* melt-quenched amorphous Hf<sub>0.78</sub>Si<sub>0.22</sub>O<sub>0.762</sub>N<sub>0.825</sub>: ML-r²SCAN+rVV10 (remark: a learned potential made the glass) dens. 8.7 g/cm³
* Al alloyed with Hf (T = 900 K): ML-r²SCAN free energy of grain boundary segregation -0.3 eV
* Au<sub>2</sub>PtY (space group No. 119): ML-r²SCAN predicted electronic band gap 0.0 eV
* amorphous Ca<sub>0.6</sub>Si<sub>0.4</sub>O<sub>1.4</sub> on monolayer MoTe<sub>2</sub>: ML-r²SCAN with hybrid band edges (remark: a learned potential made the glass; this method failed a lab check) CBO (insulator − the semiconductor) 2.9 eV